Estimated by a model fitted to DFT

| Formula | Case | Method | Remark | Result |
|---|---|---|---|---|
| MgO | B–Ag defect pair (BMg–AgMg) | surrogate HSE | shallow levels aren't counted | (-1/-2) CTL above the VBM 6.4 eV |
| θ-Al2O3 | W_i diffusion, charge state +6 | estimated HSE | - | migration barrier 2.61 eV |